ML estimates for known or invented materials:

According to ML-PBEsol with spin–orbit coupling, Y₂PaRu₂ (space group Immm) has a ρ(300 K) of 73 micro-ohm cm. According to ML-r2SCAN meta-GGA, Sr2HfTaO6 (space group Fm-3m) has a ρ(300 K) of 22.2 micro-ohm cm. According to ML-r2SCAN meta-GGA, CaCd₂Zn (space group Cmcm) has a ρ(300 K) of 17.7 micro-ohm cm. At the ML-r2SCAN meta-GGA level, La₆Y₃Bi₂Te₃As₄ (space group Pbam) shows a ρ(300 K) of 62 micro-ohm cm. According to ML-DFT (PBEsol), LiMnSi (space group P4/nmm) has a ρ(300 K) of 71 micro-ohm cm. At the ML-r2SCAN meta-GGA level, Pu3Cu4Ge4 (space group Immm) shows a ρ(300 K) of 77 micro-ohm cm. According to ML-PBEsol with spin–orbit coupling, HfRhPtZn (space group F-43m) has a ρ(300 K) of 29.2 micro-ohm cm. According to ML-r2SCAN meta-GGA, B2 YbRh has a ρ(300 K) of 7.3 micro-ohm cm. At the ML-r2SCAN meta-GGA level, Sr₂IrC (space group I-42d) shows a ρ(300 K) of 15.5 micro-ohm cm. According to ML-r2SCAN meta-GGA, Y₃Ag (space group Immm) has a ρ(300 K) of 73 micro-ohm cm. According to ML-r2SCAN meta-GGA, MgSc₂V₃O₂ (space group P2/m) has a ρ(300 K) of 82 micro-ohm cm. At the ML-r2SCAN meta-GGA level, Cs₆K₇Ca₆Ni₃ (space group Pnma) shows a ρ(300 K) of 44.4 micro-ohm cm. At the ML-r2SCAN meta-GGA level, Nb₄CoSi (space group P4/mcc) shows a ρ(300 K) of 109 micro-ohm cm. According to ML-r2SCAN meta-GGA, CoRhAs₄ (space group P2₁/c) has a ρ(300 K) of 51 micro-ohm cm. At the ML-r2SCAN meta-GGA level, ScIn7 (space group Fm-3m) shows a ρ(300 K) of 25.2 micro-ohm cm. At the ML-DFT (PBEsol) level, Hf₂Mg₂Pt₅ (space group I4/mmm) shows a ρ(300 K) of 11.4 micro-ohm cm.